Estimates for ideal, clean interfaces

Formula & Theory & Remark & Ideal work of separation [J m-2] \\
\hline
P-3m1 Ti2O(01-11) on P4/mbm Nb3B2(111) & estimated r2SCAN+rVV10 & - & 4.39 \\
Ag(100) (Fm$\bar{3}$m)/Ag$_3$Sn(001) (Pmmn) interface & estimated r2SCAN+rVV10 & - & 1.94 \\
SrPd$_2$(100) (Fd$\bar{3}$m)/HfMo$_2$(110) (Fd$\bar{3}$m) interface & estimated r2SCAN+rVV10 & - & 3.28 \\
LaCuO$_3$(11$\bar{2}$0) (R$\bar{3}$c)/Ti$_3$AlC$_2$(0001) (P6$_3$/mmc) interface & estimated r2SCAN+rVV10 & - & 7.44 \\
W(110) (Im$\bar{3}$m)/ScNbO$_4$(110) (P2/c) interface & estimated r2SCAN+rVV10 & this method failed a lab check: work of separation & 1.55 \\
ThTe(110) (Pm$\bar{3}$m)/SrN$_2$O$_6$(110) (Pa$\bar{3}$) interface & estimated r2SCAN+rVV10 & this method failed a lab check: work of separation & 2.35 \\
LiTaO$_3$(10$\bar{1}$0) (lithium niobate structure) with a Cd(0001) overlayer & estimated r2SCAN+rVV10 & this method failed a lab check: a work of adhesion's change between two substrates & 0.45 \\
InSe(0001) (P6$_3$/mmc)/Cu$_2$ZnSiS$_4$(010) (Pmn2$_1$) interface & estimated r2SCAN+rVV10 & - & 0.26 \\
Mo$_3$Te$_4$(10$\bar{1}$1) (R$\bar{3}$)/BiGaO$_3$(100) (Pcca) interface & estimated r2SCAN+rVV10 & this method failed a lab check: work of separation & 0.51 \\
SrNbO$_3$(010) (Pnma)/CaZn$_2$As$_2$(10$\bar{1}$1) (P$\bar{3}$m1) interface & estimated r2SCAN+rVV10 & this method failed a lab check: work of separation & 1.08 \\
HfN(100) (Fm$\bar{3}$m)/Mn$_2$Au(001) (I4/mmm) interface & estimated r2SCAN+rVV10 & - & 3.72 \\
Pd$_7$Se$_4$(110) (P2$_1$2$_1$2)/CuInS$_2$(101) (I$\bar{4}$2d) interface & estimated r2SCAN+rVV10 & this method failed a lab check: work of separation & 1.37 \\